Estimates for ideal, clean interfaces

{"compound": "cubic MgAu (100) on top of tetragonal Ti5Te4 (110)", "method": "ML-r²SCAN+rVV10", "separation work [J/m2]": 1.05}
{"compound": "orthorhombic AlInN2 (010) [wurtzite (10-10)] on top of orthorhombic Si2N2O (100)", "method": "ML-r²SCAN+rVV10", "separation work [J/m2]": 2.61}
{"compound": "hexagonal TaB2 (0001) on top of cubic Pd (111)", "method": "ML-r²SCAN+rVV10", "separation work [J/m2]": 5.62}
{"compound": "tetragonal VNi3 (101) on top of hexagonal ZrTe (11-20)", "method": "ML-r²SCAN+rVV10", "separation work [J/m2]": 3.06}
{"compound": "hexagonal VP (10-10) on top of tetragonal NdOCl (001)", "method": "ML-r²SCAN+rVV10", "remark": "this method failed a lab check: work of separation", "separation work [J/m2]": 0.29}
{"compound": "Cmcm InPO4(010) on P-1 HfZrO4(101) [baddeleyite (-101)]", "method": "ML-r²SCAN+rVV10", "separation work [J/m2]": 1.96}
{"compound": "hexagonal Dy (0001) on top of rhombohedral NiBr2 (0001)", "method": "ML-r²SCAN+rVV10", "remark": "this method failed a lab check: work of separation", "separation work [J/m2]": 1.12}
{"compound": "cubic NdSe (100) on top of cubic FeSi (100)", "method": "ML-r²SCAN+rVV10", "remark": "this method failed a lab check: work of separation", "separation work [J/m2]": 2.69}
{"compound": "tetragonal CuAlTe2 (110) on top of tetragonal AgInS2 (101)", "method": "ML-r²SCAN+rVV10", "separation work [J/m2]": 0.55}
{"compound": "orthorhombic NiSb2 (010) on top of tetragonal KAlF4 (102)", "method": "ML-r²SCAN+rVV10", "remark": "this method failed a lab check: work of separation", "separation work [J/m2]": 0.21}
{"compound": "hexagonal GaN (11-20) on top of tetragonal MgAs4 (100)", "method": "ML-r²SCAN+rVV10", "separation work [J/m2]": 0.7}
{"compound": "Sr (001)/La2SiO5 (−101) stack", "method": "ML-r²SCAN+rVV10", "remark": "this method failed a lab check: a work of adhesion's change between two substrates", "ideal work of separation (W_sep) [J/m2]": 0.67}
{"compound": "K (110)/MoSi2 (001) stack", "method": "ML-r²SCAN+rVV10", "remark": "this method has passed no lab check, and failed one on pairs that react", "ideal work of separation (W_sep) [J/m2]": 1.05}
{"compound": "P6/mmm YB2(10-11) on R-3 La4Ti3O12(0001)", "method": "ML-r²SCAN+rVV10", "remark": "this method failed a lab check: work of separation", "separation work [J/m2]": 1.77}
{"compound": "P63/mmc Sr(0001) on Pnma Ni2Si(100)", "method": "ML-r²SCAN+rVV10", "separation work [J/m2]": 2.55}
{"compound": "Pb (001)/BaSO4 (100) stack", "method": "ML-r²SCAN+rVV10", "remark": "this method failed a lab check: a work of adhesion's change between two substrates", "ideal work of separation (W_sep) [J/m2]": 0.36}
{"compound": "cubic ScB12 (111) on top of rhombohedral Ga2O3 (10-11)", "method": "ML-r²SCAN+rVV10", "remark": "this method failed a lab check: work of separation", "separation work [J/m2]": 3.21}
{"compound": "tetragonal Sn (100) on top of rhombohedral AlF3 (10-11)", "method": "ML-r²SCAN+rVV10", "remark": "this method failed a lab check: work of separation", "separation work [J/m2]": 0.25}
{"compound": "cubic Cu (111) on top of hexagonal BaAg5 (10-10)", "method": "ML-r²SCAN+rVV10", "separation work [J/m2]": 2.16}
{"compound": "cubic RuSi (100) on top of cubic NaH (100)", "method": "ML-r²SCAN+rVV10", "separation work [J/m2]": 1.44}
{"compound": "W (110) [Pm-3n] on top of monoclinic YNbO4 (010)", "method": "ML-r²SCAN+rVV10", "remark": "this method failed a lab check: work of separation", "separation work [J/m2]": 1.51}
{"compound": "tetragonal Ta2Ni (211) on top of orthorhombic ScGe (001)", "method": "ML-r²SCAN+rVV10", "separation work [J/m2]": 3.41}
{"compound": "Pmmn RuB2(110) on Im-3m Na(110)", "method": "ML-r²SCAN+rVV10", "separation work [J/m2]": 1.91}
{"compound": "Pm-3m SrTl(110) on Fm-3m Mg2Si(110)", "method": "ML-r²SCAN+rVV10", "remark": "this method failed a lab check: work of separation", "separation work [J/m2]": 1.19}